Within ML-r²SCAN+rVV10, a (010)-oriented surface of sinhalite (AlMgBO$_4$) is found to have an ionization energy of 5.8 eV.
Within ML-r²SCAN+rVV10, the (102) surface of ZnIn2SiP4 [I-42m] is found to have an ionization energy of 5.5 eV.
Within ML-r2SCAN, a (10-10)-oriented surface of CaTe (calcium monotelluride) [P6$_3$/mmc] is found to have an ionization energy of 5.2 eV.
the FeCd$_2$I$_6$ (11-21) surface [P-31m] was studied in ML-r²SCAN+rVV10, where its ionization energy equals 5.7 eV.
the Zn$_2$XeF$_6$ (131) surface [Cmce] was studied in ML-r2SCAN, where its ionization energy equals 7.7 eV.
Within ML-r²SCAN+rVV10, the V$_3$Sr$_2$O$_9$I (0001) surface [P-3] is found to have an ionization energy of 7.2 eV.
Within ML-r2SCAN, the Ag$_3$Fe$_8$LiSb$_4$Te$_8$ (001) surface [I-4m2] is found to have an ionization energy of 4.1 eV.
the C$_{17}$H$_{16}$Cl$_3$N$_3$O (11-1) surface [P-1] was studied in ML-r2SCAN, where its ionization energy equals 5.6 eV.
The (10-10) surface of Cs6PbS4 [P63mc] was studied in ML-r2SCAN, where its ionization energy equals 2.3 eV.
the SnBeF$_6$ (11-26) surface [R-3] was studied in ML-r2SCAN, where its ionization energy equals 10.1 eV.
A (001)-oriented surface of CaSb$_2$O$_6$ (calcium metaantimonate) [Pnma] was studied in ML-r2SCAN, where its ionization energy equals 6.6 eV.
the MgP$_2$O$_6$ (111) surface [Pa-3] was studied in ML-r2SCAN, where its ionization energy equals 8.0 eV.
Within ML-r²SCAN+rVV10, the (001) surface of C10H6BrNO2 [P-1] is found to have an ionization energy of 5.6 eV.
Within ML-r²SCAN+rVV10, the Sn$_4$La$_{14}$Ca$_7$Se$_{17}$S$_{19}$ (1-10) surface [P-1] is found to have an ionization energy of 5.4 eV.
The (100) surface of Ba3Ag2O6(O2) [C2/m] was studied in ML-r²SCAN+U+rVV10, where its ionization energy equals 4.6 eV.
Within ML-r²SCAN+rVV10, an orthorhombic AcCsHgSe₃(010) slab [#63] is found to have an ionization energy of 3.5 eV.
the Dy$_2$SnSe$_4$ (100) surface [Pnma] was studied in ML-r2SCAN (remark: 4f levels left out), where its ionization energy equals 5.2 eV.
Within ML-r2SCAN, a (010)-oriented surface of CaTa$_2$O$_6$ (calcium metatantalate) [Pmc2$_1$] is found to have an ionization energy of 7.0 eV.
the YTlO$_3$ (301) surface [Pnma] was studied in ML-r2SCAN, where its ionization energy equals 6.1 eV.
Within ML-r²SCAN+rVV10, the (11-20) surface of Mg3Te2Se [P3m1] is found to have an ionization energy of 6.1 eV.
the Ag$_2$CaTe$_2$ (0001) surface [P-3m1] was studied in ML-r2SCAN, where its ionization energy equals 5.0 eV.
the lithium niobate-type magnesium metagermanate (11-20) surface was studied in ML-r²SCAN+rVV10, where its ionization energy equals 7.5 eV.
Within ML-r²SCAN+rVV10, the Nb$_2$Cs$_3$S$_{11}$ (100) surface [P2$_1$/c] is found to have an ionization energy of 4.5 eV.
the AlSCl (11-20) surface [R3m] was studied in ML-r²SCAN+rVV10, where its ionization energy equals 7.2 eV.
Within ML-r²SCAN+U, the (11-20) surface of ZnMnSO4 [R-3] is found to have an ionization energy of 6.3 eV.
Within ML-r2SCAN, the Sc$_3$LaS$_6$ (010) surface [P2$_1$/m] is found to have an ionization energy of 6.1 eV.
the ordered Sr$_{0.125}$Ca$_{0.875}$O (10-13) surface [P3m1] was studied in ML-r2SCAN, where its ionization energy equals 3.9 eV.
Within ML-r²SCAN+rVV10, the (001) surface of CuGa5Te8 [P-42m] is found to have an ionization energy of 5.2 eV.
the SnTi$_{16}$Pb$_{15}$O$_{48}$ (103) surface [P4mm] was studied in ML-r2SCAN, where its ionization energy equals 5.3 eV.
Within ML-r2SCAN, the ordered GeTe$_{0.5}$S$_{0.5}$ (100) surface [P2$_1$/m] is found to have an ionization energy of 4.6 eV.
A (0001)-oriented surface of CsTaBr$_6$ (cesium hexabromotantalate(V)) [R-3] was studied in ML-r²SCAN+rVV10, where its ionization energy equals 6.8 eV.
The (001) surface of Hf2Sb4W3Se3O17 [P1] was studied in ML-r2SCAN, where its ionization energy equals 5.6 eV.